Rough figures, taken from calculations and perturbed at random

crystal; space group; case; theory; remark; result
wurtzite AlN; P63mc; germanium replacing an aluminum atom next to titanium on the aluminum site; approximate HSE06; -; -1/-2 level, VBM-referenced 5.65 eV
HfZrO4; Pc; Ga_Hf-Mg_Hf pair, an ordered alloy; approximate HSE06; "the host may rearrange around Ga_Hf–Mg_Hf(+2); the host may rearrange around Ga_Hf(+1); the host may rearrange around Mg_Hf(+1); a lower state of Mg_Hf(+1) may be missing"; fixed-charge binding energy (q = +2) 0.98 eV
HfO2; Pca21; interstitial O as a nearest neighbour of an interstitial O atom; approximate HSE06; -; transition level above valence band (0/-2) 2.57 eV
β-Ga2O3; -; one Zn atom in place of a host Ga atom in the first coordination shell of Si substituting for Ga; approximate HSE06; -; binding energy in the neutral charge state 4.1 eV
θ-Al2O3; -; V_Al-H_i complex; approximate HSE06; -; +1/0 level relative to the VBM 0.45 eV
α-quartz SiO2; P3221; S at a site normally held by O immediately neighbouring N occupying one O site; approximate HSE06; "the host may rearrange around N_O–S_O(+3); N_O–S_O(+3) may not be converged; S_O(+2) may not be converged; the host may rearrange around S_O(+2)"; binding energy when E_F lies at the valence band's top 1.96 eV
zinc-blende GaAs; F-43m; As at a site normally held by Ga and interstitial H side by side; approximate HSE06; -; complex binding energy for total charge +1 1.39 eV
4H-SiC; -; P on the Si sublattice in the first coordination shell of the Cl-on-C substitution; approximate HSE06; -; complex binding energy for total charge +3 -0.64 eV
wurtzite GaN; P63mc; C on N's site next to Mg on Ga's site; approximate HSE06; -; complex binding energy for total charge -2 -1.05 eV
BN; F-43m; Mg on the B sublattice and C occupying one B site side by side; approximate HSE06; -; complex binding energy for total charge +1 0.45 eV
cubic Y2O3; -; Zr_Y-V_Y pair; approximate HSE06; -; Fermi-level-dependent binding energy at mid-gap 0.93 eV
SnO2; -; Co_int in charge state +2, rutile, unpaired electrons: 3; approximate r2SCAN; -; long-range migration barrier (along [0 0 1]) 0.33 eV
baddeleyite (ZrO2); -; F_O-V_Zr pair; approximate HSE06; "the host may rearrange around F_O–v_Zr(0); F_O–v_Zr can rearrange into a lower defect; the host may rearrange around v_Zr(-1); v_Zr can rearrange into a lower defect"; pair binding energy at total charge 0 0.97 eV
bulk 2H-WSe2; -; Mo_W-N_Se complex; approximate HSE06; -; binding energy with the Fermi level at the valence band's top -0.35 eV
InGaZnO4; P2/m; nearest-neighbour pair of Sn on the In sublattice and N occupying one O site, an ordered alloy; approximate HSE06; -; fixed-charge binding energy for N_O(0) + Sn_In(+1) → N_O–Sn_In(+1) -0.35 eV
germanium; -; C on Ge's site next to S on Ge's site; approximate HSE06; -; energy released by the reaction C_Ge(0) + S_Ge(0) → C_Ge–S_Ge(0) 0.92 eV
bulk 2H-MoS2; -; Re at a Mo site; approximate HSE06; "the donor level of Re_Mo is probably too deep; at or just beyond a band edge in HSE06"; transition level above valence band (0/-1) 1.16 eV
MgO; Fm-3m; 0 state of C_int, rock-salt, unpaired electrons: 2; approximate HSE06; -; kinetic barrier to long-range diffusion (in all three dimensions) 2.89 eV
ZnSe; -; interstitial La atoms carrying total charge +3, zinc-blende; approximate r2SCAN; -; migration barrier (in all three dimensions) 0.51 eV